Machine-learning estimates, not calculations

TiO2(110) (P42/mnm)/orthorhombic K2Se3(110) interface by estimated r2SCAN+rVV10 → work of interfacial separation 0.45 J m⁻²
Fmmm Cs2P3(111) on F-43m AlSb(110) by estimated r2SCAN+rVV10 → work of interfacial separation 0.32 J m⁻²